Estimates for ideal, clean interfaces

compound; theory; work of separation per unit area [J/m²]
F-43m BAs(110) on I-42m Zr3GeO8(001); estimated r2SCAN+rVV10; 1.35
rhombohedral RbLuSe₂(0001)/orthorhombic Ba₂ZnBi₂(110) interface; estimated r2SCAN+rVV10; 0.6